These calculated values have been blurred a little, so none is exact.

In the case of Cl migration by the interstitial mechanism in GeO2 (P42/mnm, rutile, charge +1), the upper-bound estimate of the three-dimensional migration energy barrier from approximate r2SCAN is 1.2 eV.
With exchange and correlation described by approximate r2SCAN+rVV10 with HSE06 band edges, the conduction band lineup (GaS measured from MgPSe3) for GaS on MgPSe3 is 0.38 eV.
Approximate r2SCAN+rVV10 with HSE06 band edges p-type barrier height for Fd-3m YIr2 (110)/F-43m AlSb (110) (remark: this method failed a lab check: a barrier's change between two metals on one substrate): about -0.1 eV.
At the approximate HSE06 level, the Eb for neutral pair from neutral constituents (energy cost of separating the pair) for Mg on Hf's site next to a vacancy of O in monoclinic HfO2 (P21/c) is about 6.93 eV.
What does approximate HSE06 give for the ΔE_seg (GaAs bulk → interface) of the Ge-on-Al or Ge-on-Ga substitutional defect at the interface of Al0.5Ga0.5As on (001) GaAs (1.56×10¹⁴ cm⁻²)? 0.05 eV.
Within approximate r2SCAN (VASP, relaxed, k points: 3), the ΔE_seg (bulk reference) for the As-on-Si defect in atomic layer 5 (site 1, next to 4 Si atoms) of the Si/amorphous Ti0.50Si0.50 junction, wide sample 1 comes to -0.16 eV.
The approximate HSE06 number for the energy for Si-site substitution in the second Si0.75Ge0.25 atomic layer with respect to the main interfacial site of Mg incorporated on Ge or Si sites at the boundary between the Si0.75Ge0.25 layer and the underlying Si(001) (1.69×10¹⁴ cm⁻²) (remark: the alloy is an ordered stand-in) is about 0.0 eV.
In the case of P63/mmc AgAlO2(10-10) on Ibam Ba2ZnAs2(110), the valence band lineup (AgAlO2 measured from Ba2ZnAs2) from approximate r2SCAN+rVV10 with HSE06 band edges is -2.76 eV.
For calcium replacing zirconium next to magnesium replacing zirconium (Ca_{Zr}–Mg_{Zr}) in monoclinic ZrO2 (P2_1/c) (remark: the host may rearrange around Ca_Zr–Mg_Zr(0); the host may rearrange around Ca_Zr(0)), the Eb for Ca_{Zr}^{×} + Mg_{Zr}^{×} -> (Ca_{Zr}-Mg_{Zr})^{×} (energy cost of separating the pair) at the approximate HSE06 level of theory is about 0.84 eV.
Approximate HSE06 puts the metastable charge-state transition level (2+/3+) under the CBM for carbon replacing nitrogen next to a vacancy on the gallium sublattice (C_{N}–V_{Ga}) in wurtzite GaN (P6_3mc) (remark: C_N–v_Ga(+2) can rearrange into a lower defect; C_N–v_Ga can rearrange into a lower defect) at about 2.62 eV.
What does approximate r2SCAN give for the ΔE relative to the closest pair (lowest found, q = -1, d = 3.23 Å) of arsenic replacing nitrogen next to magnesium replacing gallium (As_{N}–Mg_{Ga}) in α-GaN (remark: As_N–Mg_Ga can rearrange into a lower defect)? -0.48 eV.
According to approximate r2SCAN, the free energy of grain boundary segregation for Cd in Ir at 550 K equals -0.94 eV.
For Ca on Ga's site next to Zn on Ga's site in β-Ga2O3 (C2/m), we find the approximate r2SCAN charge-state transition level (-/0) referenced to the VBM to be about 0.0 eV.
For copper replacing zinc next to a vacancy on the zinc sublattice (Cu_{Zn}–V_{Zn}) in B4 ZnO, we find the approximate r2SCAN charge-state transition level (-/0) referenced to the VBM to be about 0.55 eV.
Density functional theory with approximate HSE06 puts the Eb for neutral pair from neutral constituents (energy cost of separating the pair) for Ga on Si's site next to P on Si's site in 4H-SiC (P63mc) at 3.32 eV.
Density functional theory with approximate HSE06 puts the Eb for neutral pair from neutral constituents (energy cost of separating the pair) for an antimony substitutional next to a tellurium substitutional (Sb_{Si}–Te_{Si}) in c-Si at -0.1 eV.
